Learned estimates of DFT results for materials that may not exist (not calculations).

CsNdS2 [P21]
functional: ML-hybrid DFT (HSE06)
clamped-ion dielectric permittivity ε(∞): 4.44

MgTiO₃ [P2₁]
functional: ML-DFT (r2SCAN)
estimated band gap: 3.56 eV

KThSb₂Se₆ [P2₁/c]
functional: ML-r²SCAN+rVV10
effective mass of a hole (m*h): 0.75 m_0

B₆As(101̄1) (R3̄m)/TiNiSn(110) (F4̄3m) heterointerface
functional: ML-r²SCAN+rVV10 with HSE06 band edges
valence-band offset (film minus the substrate): -1.21 eV

Pb(001) on Ta₂Si(112) (CuAl2 type)
functional: ML-r²SCAN+rVV10
remark: this method failed a lab check
W_sep: 1.87 J m⁻²

LiBa2ReH6 [Fm-3m]
functional: ML-DFT (r2SCAN)
shear modulus: 29.4 GPa

amorphous (HfO₂)₀.₈₀₄(ZrO₂)₀.₁₁₃(SiO₂)₀.₀₅₂(Sc₂O₃)₀.₀₃₁
functional: ML-DFT (r2SCAN)
remark: a learned potential made the glass
low-frequency dielectric constant: 18.9

PtNiCuGa [F4̄3m]
functional: ML-DFT (r2SCAN)
plasma frequency: 6.46 eV

amorphous (SiO₂)₀.₇₄₇(B₂O₃)₀.₁₀₈(La₂O₃)₀.₀₉₆(ZrO₂)₀.₀₄₈
functional: ML-r²SCAN+rVV10
remark: a learned potential made the glass
E-modulus: 59 GPa

junction between Al₀.₂₅Ga₀.₇₅As₀.₇₅Sb₀.₂₅ and Al₀.₅Ga₀.₅As₀.₆₈₇₅P₀.₃₁₂₅, coherently strained to (001)-oriented GaAs₀.₂₅₈Sb₀.₇₄₂
functional: ML-HSE06 + SOC
remark: this method failed a lab check
valence-band offset (first layer minus the second layer): 0.31 eV

Ti2WAu2N2 [P63/mmc]
functional: ML-DFT (r2SCAN)
formation energy per atom: -0.93 eV atom⁻¹

AlHf2O3 [Pmma]
functional: ML-hybrid DFT (HSE06)
estimated band gap: 0.00 eV

Dy₂HfO₅(011) surface [P1̄], from the bulk band edges
functional: ML-hybrid DFT (HSE06)
remark: 4f levels left out
E_vac − E_VBM: 7.05 eV

EuLa₂Al₃(101̄0) surface [P6/mmm]
functional: ML-RPBE
RPBE ΔE_ads(*N): -1.71 eV

In0.9375Ga0.0625As0.75P0.25/In0.9375Al0.0625As0.75P0.25 on InP(001)
functional: ML-HSE06 + SOC
remark: this method failed a lab check
conduction-band offset (second layer minus the first layer): 0.08 eV

amorphous Si61Sc20Al19 oxynitride with 23% N
functional: an ML model of a learned potential
density ρ: 2.81 g cm⁻³

Cs₂Mg₂Sn₂TeSe₆ [C2/c]
functional: ML-r²SCAN+rVV10
electron band mass: 0.48 m_0

KSrLiCuReF10 [C2/c]
functional: ML-r²SCAN0
static dielectric constant ε0: 7.1

ScRhGe₃(213) surface [I4mm]
functional: ML-DFT (r2SCAN)
surface energy σ: 0.91 J m⁻²

Ge3Zr2Lu3 [P63/mcm]
functional: ML-DFT (r2SCAN)
shear modulus: 70 GPa

P6/mmm LaGa2(10-12) on P-3m1 La2O2Se(0001), fit 3
functional: ML-r²SCAN+rVV10
remark: this method failed a lab check
W_sep: 1.18 J m⁻²

amorphous (La₂O₃)₀.₂₈₁(SiO₂)₀.₄₃₈(Al₂O₃)₀.₂₁₁(Ta₂O₅)₀.₀₇
functional: an ML model of a learned potential
density ρ: 4.68 g cm⁻³

Mn₃Zn on a SiO₂ substrate
functional: ML-DFT (r2SCAN)
remark: a learned potential made the glass
unrelaxed work of separation: 0.48 J m⁻²

Sn in Al at 700 K
functional: ML-DFT (r2SCAN)
segregation free energy at grain boundaries (ΔF_seg): -0.66 eV